Estimated by a model fitted to DFT

AlGaAs2(001) (P-4m2) [zincblende (100)]/KAlF4(001) (P4/mbm) interface | surrogate r2SCAN+rVV10 | W_sep: 0.17 J m⁻²
Be(0001) (P6_3/mmc)/MgO(100) (Fm-3m) interface | surrogate r2SCAN+rVV10 (remark: this method failed a lab check: work of separation) | W_sep: 0.62 J m⁻²
PaIr3(100) (Pm-3m)/BaMoO4(101) (I4_1/a) interface | surrogate r2SCAN+rVV10 (remark: this method failed a lab check: work of separation) | W_sep: 1.14 J m⁻²
Pm-3m YZn(110) on F-43m TiCoSb(110) | surrogate r2SCAN+rVV10 (remark: this method failed a lab check: work of separation) | W_sep: 2.61 J m⁻²
Li(100) (Im-3m)/LuRh2(100) (Fd-3m) interface | surrogate r2SCAN+rVV10 | W_sep: 2.42 J m⁻²
Ti3Se4(10-10) (P6_3/m)/CoAl(111) (Pm-3m) interface | surrogate r2SCAN+rVV10 | W_sep: 2.65 J m⁻²
Ta2C(01-11) (P-3m1)/ZrPtGe(001) (Pnma) interface | surrogate r2SCAN+rVV10 | W_sep: 3.39 J m⁻²
TaN(10-10) (P-6m2)/NbN(10-12) (P-6m2) interface | surrogate r2SCAN+rVV10 | W_sep: 3.51 J m⁻²
Fd-3m LuRh2(110) on Pm-3m LaZn(100) | surrogate r2SCAN+rVV10 | W_sep: 3.67 J m⁻²
SrNbO3(010) (Pnma)/ScNi2(111) (Fd-3m) interface | surrogate r2SCAN+rVV10 | W_sep: 2.77 J m⁻²
interface between Ni(111) and Si-ended Ti3SiC2(0001) | surrogate r2SCAN+rVV10 (remark: this method has passed no lab check, and failed one on pairs that react) | W_sep: 4.8 J m⁻²
P63/mmc Mg(0001) on P63/mmc LiO(0001) | surrogate r2SCAN+rVV10 (remark: this method failed a lab check: work of separation) | W_sep: 9.61 J m⁻²
C2/c Nb2O5(100) on C2/c LiTa3O8(110) | surrogate r2SCAN+rVV10 | W_sep: 0.35 J m⁻²
BaCu4S3(010) (Cmcm)/RbLuS2(0001) (R-3m) interface | surrogate r2SCAN+rVV10 | W_sep: 0.86 J m⁻²
Ga(010) on MoB2(10−14) (rhombohedral MoB2 structure) | surrogate r2SCAN+rVV10 (remark: this method has passed no lab check, and failed one on pairs that react) | W_sep: 2.64 J m⁻²
Pt2B(0001) (P6_3/mmc)/TiSi(110) (Pnma) interface | surrogate r2SCAN+rVV10 | W_sep: 3.47 J m⁻²
Pnma ZrPtGe(100) on Pnma CuSbS2(001) | surrogate r2SCAN+rVV10 (remark: this method failed a lab check: work of separation) | W_sep: 3.16 J m⁻²
Nb2B3(010) (Cmcm)/TaB2(10-11) (P6/mmm) interface | surrogate r2SCAN+rVV10 | W_sep: 3.75 J m⁻²
NbP(001) (I4_1md)/K3AuO(110) (Pm-3m) interface | surrogate r2SCAN+rVV10 (remark: this method failed a lab check: work of separation) | W_sep: 1.56 J m⁻²
NaAlF4(010) (Cmcm)/Mg2Ge(110) (Fm-3m) interface | surrogate r2SCAN+rVV10 | W_sep: 0.28 J m⁻²
interface between Al(001) and anatase-type TiO2(101) | surrogate r2SCAN+rVV10 (remark: this method failed a lab check: a work of adhesion's change between two substrates) | W_sep: 1.01 J m⁻²
interface between Mg(0001) and KBr(001) | surrogate r2SCAN+rVV10 (remark: this method failed a lab check: a work of adhesion's change between two substrates) | W_sep: 0.19 J m⁻²
Mo3Ga(100) (Pm-3n)/La(111) (Fm-3m) interface | surrogate r2SCAN+rVV10 | W_sep: 3.21 J m⁻²
Ba3MgNb2O9(10-12) (P-3m1)/BeTe(110) (F-43m) interface | surrogate r2SCAN+rVV10 | W_sep: 1.08 J m⁻²
TbZn(111) (Pm-3m)/FeSi(110) (P2_13) interface | surrogate r2SCAN+rVV10 (remark: this method failed a lab check: work of separation) | W_sep: 3.41 J m⁻²
NbAu2(10-11) (P6/mmm)/Ta2C(0001) (P-3m1) interface | surrogate r2SCAN+rVV10 | W_sep: 4.68 J m⁻²
PtGeSe(010) (Pca2_1)/AgIn5Se8(001) (P-42m) interface | surrogate r2SCAN+rVV10 | W_sep: 0.46 J m⁻²
Re(0001) on HfO2(210) (polar orthorhombic hafnia structure) | surrogate r2SCAN+rVV10 (remark: this method failed a lab check: a work of adhesion's change between two substrates) | W_sep: 1.76 J m⁻²
ZrIr3(100) (Pm-3m)/W2B(001) (I4/mcm) interface | surrogate r2SCAN+rVV10 | W_sep: 7.31 J m⁻²
I4/mmm NbPd3(101) on P-3m1 Sc2C(01-11) | surrogate r2SCAN+rVV10 | W_sep: 3.17 J m⁻²
Pt6Si5(001) (P2_1/m)/FeRh(111) (Pm-3m) interface | surrogate r2SCAN+rVV10 | W_sep: 3.77 J m⁻²
interface between Al(111) and LiAlO2(100) | surrogate r2SCAN+rVV10 (remark: this method failed a lab check: a work of adhesion's change between two substrates) | W_sep: 0.41 J m⁻²